a-Ge16Si16Se49S19 (at.%) by ML-r²SCAN+D3 (remark: a learned potential made the glass) → form. energy -0.3 eV per atom
amorphous Ge32Se35Te33 by ML-r²SCAN+D3 (remark: a learned potential made the glass) → form. energy -0.1 eV per atom
a-As14Sb23Se17S46 (at.%) by ML-r²SCAN+D3 (remark: a learned potential made the glass) → form. energy -0.1 eV per atom
a-Al2O3–MgO–SiO2 (42.9 mol% Al2O3, 45.7 mol% MgO, 11.4 mol% SiO2) by ML-r2SCAN meta-GGA (remark: a learned potential made the glass) → form. energy -3.0 eV per atom